## glassy 57.1ZnO·14.3Ga2O3·28.6SnO2
ML-r2SCAN results
remark: a learned potential made the glass
static relative permittivity: 13.5

## KBaEuH5 (potassium barium europium hydride) (C2/m)
ML-r2SCAN results
electron effective mass m*: 0.85 m₀

## Na3Th(PO4)(P2O7) (C2221)
ML-r2SCAN results
effective mass (holes): 6.5 m₀

## W(111)/monolayer antimonene contact
ML-r²SCAN+rVV10 results
work of separation without relaxation: 4.39 J/m²

## Cu4TiS4 (copper titanium sulfide) (I-42m), (102) face, from the bulk band edges
ML-HSE06 results
ionization potential: 5.96 eV

## Ca3ZnCd12O16 (calcium zinc cadmium oxide) (P-62c)
ML-r2SCAN results
isotope-pure κph at T = 300 K, averaged over directions (BTE, r2SCAN): 4.6 W/m·K

## largely disordered CuMo/a-ZrO2
ML-r2SCAN results
remark: a learned potential made the glass; this method failed a lab check
WF_eff: 3.93 eV

## Ba6MnO8 (barium manganese oxide) (Fm-3m), O vacancy diffusion, ion charge: -2, path: the easiest
ML-HSE06 on a learned potential's paths results
diffusion energy barrier: 1.08 eV

## Hg2SO4 (C2/c)
ML-r²SCAN and r²SCAN+rVV10 results
ε∞: 4.12

## ErP5O14 (Pnma)
ML-PBEsol+U results
remark: without LO-TO splitting
highest phonon wavenumber at q = 0 (without LO–TO splitting): 1397 cm⁻¹

## Ge2CuNiN2 (P42/mnm), (112) surface
ML-r2SCAN results
WF: 4.81 eV

## CdCoSbTe (R3m)
ML-HSE06 results
ε∞: 13.1